Estimates, from a fitted model

# ML-estimated electron effective mass [m_e]; ML-estimated bulk modulus K [GPa]; ML-estimated melting point [K]
Ga<sub>0.5</sub>Ge<sub>0.5</sub>Te is 0.25 32.0 890
ErTlO<sub>2</sub> is 0.75 91 1700
Cd<sub>0.08</sub>Hg<sub>0.92</sub>Te is 0.029 43.5 900
In<sub>3</sub>O<sub>8</sub> is 0.38 121 1300
Ba<sub>2</sub>Pt<sub>3</sub>O<sub>8</sub> is 2.6 109 1700
SiCd<sub>2</sub> is 0.15 63 850
K2ZrHf3O9 is 0.9 148 2400
In<sub>8</sub>NiHg<sub>3</sub>S<sub>16</sub> is 0.17 62 1200